ML-r2SCAN+rVV10 predicts that GeSe in No. 186 (at T = 300 K) has a four phonon percent of heat carrying phonons scattering of 9.4. ML-r2SCAN+U predicts that AlBaFeO6Sn in No. 36 (at T = 300 K) has a four phonon percent of heat carrying phonons scattering of 6.7. ML-r2SCAN+rVV10 gives MgGeS2 in P3m1 (at 300 K) a four phonon percent of heat carrying phonons scattering of 10.9. ML-r2SCAN gives BaF8Ni2Sr in No. 82 (at T = 300 K) a four phonon percent of heat carrying phonons scattering of 22.6. ML-r2SCAN gives NaO3Sn in No. 194 (at T = 300 K) a four phonon percent of heat carrying phonons scattering of 14.4. ML-r2SCAN predicts that O16SnTh3Ti4 in No. 2 (at T = 300 K) has a four phonon percent of heat carrying phonons scattering of 7.8. ML-r2SCAN+U gives FeO6Si2V in No. 15 (at T = 300 K) a four phonon percent of heat carrying phonons scattering of 7.4. ML-r2SCAN gives La3O23Ti4Y5 in No. 15 (at T = 300 K) a four phonon percent of heat carrying phonons scattering of 8.7. ML-r2SCAN predicts that O16Sr2Zr7 in No. 148 (at T = 300 K) has a four phonon percent of heat carrying phonons scattering of 3.67. ML-r2SCAN predicts that CaRe2S5Se in No. 44 (at T = 300 K) has a four phonon percent of heat carrying phonons scattering of 12.1. ML-r2SCAN+U+rVV10 predicts that In2MnO6Sn2 in No. 12 (at T = 300 K) has a four phonon percent of heat carrying phonons scattering of 6.0. ML-r2SCAN gives Sr3NiPtO6 in R-3c (at 300 K) a four phonon percent of heat carrying phonons scattering of 8.4.